ML estimates for possibly hypothetical materials:

S3SbTa3 (P63/m, No. 176) was studied in ML-r2SCAN, where its ρλ along the worst axis equals 79 ×10⁻¹⁶ Ω m².
Within ML-r2SCAN, ordered Zr0.5Ti0.5Ir3 (P4/mmm, No. 123) is found to have a ρλ along the worst axis of 9.1 ×10⁻¹⁶ Ω m².
Within ML-r2SCAN, Pd3SnY (Imma, No. 74) is found to have a ρλ along the worst axis of 27.4 ×10⁻¹⁶ Ω m².
Within ML-r2SCAN, IrMg3Ni2 (P4/mmm, No. 123) is found to have a ρλ along the worst axis of 16.7 ×10⁻¹⁶ Ω m².
Ge2Hf3TlW3 (P-62m, No. 189) was studied in ML-r2SCAN, where its ρλ along the worst axis equals 53 ×10⁻¹⁶ Ω m².
B7Ba3Ca2Sc2 (Cmmm, No. 65) was studied in ML-r2SCAN, where its ρλ along the worst axis equals 73 ×10⁻¹⁶ Ω m².
Within ML-r2SCAN, IrPd4Zr5 (P4/mmm, No. 123) is found to have a ρλ along the worst axis of 18.7 ×10⁻¹⁶ Ω m².
Au2Ba8BiP (P2/m, No. 10) was studied in ML-r2SCAN, where its ρλ along the worst axis equals 98 ×10⁻¹⁶ Ω m².
Within ML-r2SCAN, Ge5Hf2Zn5 (Cmcm, No. 63) is found to have a ρλ along the worst axis of 48.1 ×10⁻¹⁶ Ω m².
Within ML-r2SCAN, CuGa2Sc3Y3 (P-62m, No. 189) is found to have a ρλ along the worst axis of 69 ×10⁻¹⁶ Ω m².
Within ML-r2SCAN, Zr4PdZn2Al (R-3m) is found to have a ρλ along the worst axis of 25.3 ×10⁻¹⁶ Ω m².
ordered V2Ga2.5Al0.5 (P4/m, No. 83) was studied in ML-r2SCAN, where its ρλ along the worst axis equals 27.7 ×10⁻¹⁶ Ω m².
Within ML-r2SCAN, AuGaMnPt (I-4m2, No. 119) is found to have a ρλ along the worst axis of 17.0 ×10⁻¹⁶ Ω m².
Ca6GaIr2 (Immm, No. 71) was studied in ML-r2SCAN, where its ρλ along the worst axis equals 52 ×10⁻¹⁶ Ω m².
HfNSc2 (Immm, No. 71) was studied in ML-r2SCAN, where its ρλ along the worst axis equals 26.3 ×10⁻¹⁶ Ω m².
CoMnPt6 (C2/m, No. 12) was studied in ML-r2SCAN, where its ρλ along the worst axis equals 15.6 ×10⁻¹⁶ Ω m².
Within ML-r2SCAN, Al14Ga7Na3 (R-3m, No. 166) is found to have a ρλ along the worst axis of 28.0 ×10⁻¹⁶ Ω m².
Within ML-r2SCAN, NbS4Ta2 (C2/m, No. 12) is found to have a ρλ along the worst axis of 70 ×10⁻¹⁶ Ω m².
Within ML-r2SCAN, MgRu2Zr3 (P4/mmm, No. 123) is found to have a ρλ along the worst axis of 46.9 ×10⁻¹⁶ Ω m².
Au2Se3Sn (Imm2, No. 44) was studied in ML-r²SCAN+rVV10, where its ρλ along the worst axis equals 220 ×10⁻¹⁶ Ω m².
Sr6In2Al (P-62m) was studied in ML-r2SCAN, where its ρλ along the worst axis equals 88 ×10⁻¹⁶ Ω m².
C2N10Na10Pu3 (P4mm, No. 99) was studied in ML-r2SCAN, where its ρλ along the worst axis equals 735 ×10⁻¹⁶ Ω m².
FeNbSi2 (P21, No. 4) was studied in ML-r2SCAN, where its ρλ along the worst axis equals 34.6 ×10⁻¹⁶ Ω m².
Within ML-r2SCAN, BiC2Ca4Ge (P-6m2, No. 187) is found to have a ρλ along the worst axis of 480 ×10⁻¹⁶ Ω m².